At the ML-r²SCAN+rVV10 with HSE06 band edges level, Pnma LaAsTe(100) on P4/nmm SnO(001) shows a hole barrier from LaAsTe into SnO of 0.34 eV.

At the ML-r2SCAN level, a (101)-oriented surface of AsMn3 (Fdd2) shows an E_vac − EF of 3.95 eV.

According to ML-r²SCAN+rVV10, glassy In-B-Sn-O (cation ratio In:B:Sn = 71:21:8) (remark: a learned potential made the glass) has a density ρ of 6.18 g/cc.

According to ML-r2SCAN, the (100) surface of K4CaP14 (P1) has a surface energy σ of 0.21 J/m2.